Formula, Symmetry, Functional, Refractive index at 589 nm
monoclinic Cu2Mn9PuLi12Cl36, P2/m, ML-r²SCAN+U+rVV10 shifted to the HSE06 gap, 1.80